Estimates, from a fitted model

# ML-estimated heat of formation [eV/atom]; ML-estimated modulus of elasticity [GPa]; ML-estimated polycrystalline bulk modulus [GPa]; ML-estimated mean atomic volume [Å³]
Ca$_2$NiH$_8$W$_2$O$_{13}$: -1.8 78 57 10.06
Cr$_2$V: -0.01 228 222 12.64
ZnNb3: -0.05 130 176 17.17
Ru$_2$Hf: -0.40 213 243 16.01
Ca2La2NCl7: -2.6 46.8 40.7 24.8
BiTi$_2$P$_5$O$_{10}$: -2.4 96 60 13.96
GaVC₂: -0.26 335 214 10.27
Na$_{0.95}$Li$_{0.05}$Cl: -2.1 35.0 25.3 22.2